| compound | space group | system | functional | remark | result |
|---|---|---|---|---|---|
| Be5Bi4TeP6Se22 | Cm, #8 | for T = 300 K | ML-r²SCAN+rVV10 | - | isotopically pure lattice thermal conductivity 0.78 W m⁻¹ K⁻¹ |
| CaLa3Cd2Bi3O6F12 | C2/c, #15 | - | ML-r²SCAN+rVV10 | - | E_form -3.13 eV per atom |
| tetragonal Si3Ge(112) [diamond structure (110)] grown on ThPd3(100) (Pm-3m) | - | - | ML-r²SCAN+rVV10 | this method failed a lab check | interfacial work of separation 3.12 J/m^2 |
| Zr2CoCuSn2 | I-42d, #122 | (110) face, from the bulk band edges | ML-hybrid DFT (HSE06) | - | ionisation energy 4.56 eV |
| Hf0.58Pb0.42OxNy glass (N/(N+O) = 0.41) | - | - | ML-r²SCAN+rVV10 | a learned potential made the glass | ΔE_form -2.20 eV per atom |
| ScZn12PdPt46Rh4 | P4/mmm | - | ML-DFT (r2SCAN) | - | estimated bandgap energy 0.00 eV |
| Ba2NiPd | R3m, #160 | - | ML-DFT (PBEsol) | - | shear elastic modulus 7.4 GPa |
| C18S2F10 | P-1, #2 | (100) face | ML-r²SCAN+D4 | - | surface energy γ 0.10 J/m^2 |